Rough figures, taken from calculations and perturbed at random

We ran approximate r2SCAN on the interstitial Ni atom [0] in ZnSe (F-43m) (zinc-blende) and found that its migration barrier (in all three dimensions) is 0.39 eV.
We ran approximate HSE06 on titanium on the indium site paired with interstitial oxygen in bixbyite In2O3 (Ia-3) and found that its transition level above valence band (+1/-1) is 2.34 eV.
We ran approximate HSE06 on a nearest-neighbor pair of a N_O substitution and Ga at an Al site in α-Al2O3 and found that its binding energy (attraction positive) for Ga_Al(0) + N_O(+1) → Ga_Al–N_O(+1) is -0.03 eV.
When ruthenium migration by the interstitial mechanism in CdTe (F-43m) (zinc-blende, charge 0, unpaired electrons: 2) is calculated with approximate r2SCAN (remark: The search reached its limit of time before it had tried every likely hop, so a lower path is likelier than usual), the migration barrier (in all three dimensions) is 0.48 eV.
We ran approximate HSE06 on a Li_Zn substitution paired with Li at a Zn site in wurtzite ZnO (remark: Li_Zn probably holds its hole too weakly here) and found that its binding energy evaluated at mid-gap is -0.51 eV.
We ran approximate r2SCAN on nickel migration by the interstitial mechanism in La2O3 (P-3m1) (hexagonal, charge +2, unpaired electrons: 2) (remark: The lowest form's or the saddle's largest moves, in the smaller cell and then in HSE06, add up to over 0.8 Å, so HSE06's value is less sure) and found that its hopping barrier for long-range diffusion (within the (0 0 1) plane) is 1.38 eV.
When a nearest-neighbor pair of C at an O site and Ba replacing a Hf atom in monoclinic HfO2 is calculated with approximate HSE06 (remark: the host may rearrange around Ba_Hf–C_O(+6); Ba_Hf–C_O(+6) may not be converged; the host may rearrange around Ba_Hf(0); the host may rearrange around C_O(+6); C_O(+6) may not be converged), the defect-pair binding energy for Ba_Hf(0) + C_O(+6) → Ba_Hf–C_O(+6) is 2.16 eV.
We ran approximate HSE06 on Se on As's site next to a vacancy of Ga in zinc-blende GaAs (F-43m) (remark: v_Ga can rearrange into a lower defect) and found that its binding energy in the neutral charge state is 2.09 eV.
When the C_O-Si_Zr pair in monoclinic ZrO2 (P21/c) is calculated with approximate HSE06, the ε(+3/+2) above the valence band maximum is 3.25 eV.
We ran approximate HSE06 on a complex of boron replacing an aluminum atom and carbon replacing a nitrogen atom in wurtzite AlN and found that its transition level below conduction band (+2/0) is 4.28 eV.
When O migration by the interstitial mechanism in InP (F-43m) (zinc-blende, charge 0) is calculated with approximate r2SCAN, the energy barrier for diffusion (excluding formation) (in all three dimensions) is 2.21 eV.
When the B_Ga-V_Ga complex in wurtzite GaN (P63mc) is calculated with approximate HSE06 (remark: B_Ga–v_Ga can rearrange into a lower defect), the energy of the 0/-1 transition above the valence band top is 1.73 eV.
We ran approximate r2SCAN on S atom at an interstitial site in the 0 charge state in cubic BN and found that its migration barrier (in all three dimensions) is 4.73 eV.
When Sc on Si's site next to Si on C's site in 4H-SiC (P63mc) is calculated with approximate HSE06, the pair binding energy (Sc_Si(-1) + Si_C(0) → Sc_Si–Si_C(-1)) is -0.3 eV.
When Nb substituting for Sn and one N atom in place of a host O atom on neighbouring sites in rutile SnO2 is calculated with approximate HSE06 (remark: N_O–Nb_Sn(+6) may not be converged; the host may rearrange around N_O–Nb_Sn(+6)), the position of the +6/+1 level above the VBM is 0.32 eV.
We ran approximate HSE06 on Si on the Ga sublattice paired with the P monovacancy at nearest-neighbour distance in zinc-blende GaP (remark: Si_Ga–v_P can rearrange into a lower defect; v_P can rearrange into a lower defect) and found that its binding energy in the neutral charge state is 1.51 eV.